Estimates from a network trained on simulations for real and hypothetical materials (not calculations):

According to ML-r2SCAN with HSE06 band edges, HfSi2 on AlGaN2 (0001) (remark: this method failed a lab check) has a Schottky barrier to the conduction band of 0.9 eV.
According to ML-DFT (r2SCAN), a neutral vacancy on the C sublattice in Cr5HfC4 [C2/m] (under carbon-rich conditions) has an E_form of 1.1 eV.